Surrogate-model predictions

- HfZrO4 (space group Pc), P atom occupying a Zr site beside As in place of one Zr atom, an ordered alloy: ML-estimated HSE06 pair binding energy for a Fermi level at the host's own trapped hole's level 0.51 eV
- bixbyite Y2O3, Nb at a site normally held by Y as a nearest neighbour of the H interstitial: estimated HSE06 binding energy (positive if they attract) (Nb_Y(+2) + H_i(-1) → Nb_Y–H_i(+1)) 1.23 eV